At the ML-r²SCAN level, monoclinic Al1 Pd7 Sr1 Zn7 (C2/m, no. 12) shows a solar absorptivity of the opaque material of 29 %.
At the ML-r²SCAN level, rhombohedral C1 S4 Sc8 (R-3m, no. 166) shows a solar absorptivity of the opaque material of 51 %.
According to ML-r²SCAN, Y2CoRh3 (Amm2) has a solar absorptivity of the opaque material of 39 %.
According to ML-r²SCAN, orthorhombic ordered In0.5Ga3.5Sr (Cmmm, no. 65) has a solar absorptivity of the opaque material of 37 %.
At the ML-r²SCAN level, tetragonal La6 N5 V6 Y3 (P4mm, no. 99) shows a solar absorptivity of the opaque material of 44 %.
According to ML-r²SCAN, triclinic Ca4 Pt1 Rh2 (P1, no. 1) has a solar absorptivity of the opaque material of 49 %.
At the ML-r²SCAN level, triclinic Al2 Li6 Pd26 Sc3 Sr3 (P1, no. 1) shows a solar absorptivity of the opaque material of 42 %.
According to ML-r²SCAN, orthorhombic Ag1 Pt1 Ti2 (Cmmm, no. 65) has a solar absorptivity of the opaque material of 39 %.
At the ML-r²SCAN level, orthorhombic Ca1 La2 Y1 (Fddd, no. 70) shows a solar absorptivity of the opaque material of 34 %.
At the ML-r²SCAN level, monoclinic Ca1 S6 Tm5 (C2/m, no. 12) shows a solar absorptivity of the opaque material of 23 %.
At the ML-r²SCAN level, hexagonal Bi2 Mn2 Pd1 (P6_3/mmc, no. 194) shows a solar absorptivity of the opaque material of 39 %.
According to ML-r²SCAN, tetragonal Pd9 Sc1 Si2 (P4/mmm, no. 123) has a solar absorptivity of the opaque material of 40 %.
At the ML-r²SCAN level, cubic Cu3 Fe12 Ir8 Rh4 (P2_13, no. 198) shows a solar absorptivity of the opaque material of 36 %.
At the ML-r²SCAN level, cubic Ge1 Hf1 Nb6 (Pm-3, no. 200) shows a solar absorptivity of the opaque material of 34 %.
At the ML-r²SCAN level, orthorhombic Sn4 Y1 Zn2 (Cmcm, no. 63) shows a solar absorptivity of the opaque material of 31 %.
At the ML-r²SCAN level, Al4Sn5Sb (P4/mmm) shows a solar absorptivity of the opaque material of 16 %.
At the ML-r²SCAN level, orthorhombic Ge2 In4 Sr1 (Cmmm, no. 65) shows a solar absorptivity of the opaque material of 27 %.
According to ML-r²SCAN, Rh2CuIr (P4/mmm) has a solar absorptivity of the opaque material of 21 %.
According to ML-r²SCAN, orthorhombic Al4 In1 La1 (Immm, no. 71) has a solar absorptivity of the opaque material of 27 %.
At the ML-r²SCAN level, La3Ag4Ge2C2 (Immm) shows a solar absorptivity of the opaque material of 52 %.
According to ML-r²SCAN, Co9Ag3B5 (P-62m) has a solar absorptivity of the opaque material of 39 %.
At the ML-r²SCAN level, tetragonal Al1 Nb1 Pd5 (P4/mmm, no. 123) shows a solar absorptivity of the opaque material of 42 %.
At the ML-r²SCAN level, monoclinic Ni3 Si5 Zn1 (C2/c, no. 15) shows a solar absorptivity of the opaque material of 42 %.
According to ML-r²SCAN, orthorhombic Hf1 Ni2 Sc1 (Amm2, no. 38) has a solar absorptivity of the opaque material of 41 %.
According to ML-r²SCAN, tetragonal In1 La3 Zn4 (I4/mmm, no. 139) has a solar absorptivity of the opaque material of 36 %.
At the ML-r²SCAN level, tetragonal Au4 Cu3 Hf2 La2 Pt3 (I-4m2, no. 119) shows a solar absorptivity of the opaque material of 45 %.
At the ML-r²SCAN level, tetragonal Cu3 Ge4 La2 Zn1 (P-4m2, no. 115) shows a solar absorptivity of the opaque material of 44 %.
According to ML-r²SCAN, Mg8SnBi2 (C2/m) has a solar absorptivity of the opaque material of 31 %.
According to ML-r²SCAN, In3Ga8Sn3 (Immm) has a solar absorptivity of the opaque material of 15 %.
At the ML-r²SCAN level, cubic Eu1 Pt1 Si1 (P2_13, no. 198) shows a solar absorptivity of the opaque material of 49 %.
At the ML-r²SCAN level, orthorhombic Co1 Mn2 Sr1 (Cmcm, no. 63) shows a solar absorptivity of the opaque material of 49 %.
According to ML-r²SCAN, tetragonal As1 Rh2 Sc1 (P4/mmm, no. 123) has a solar absorptivity of the opaque material of 43 %.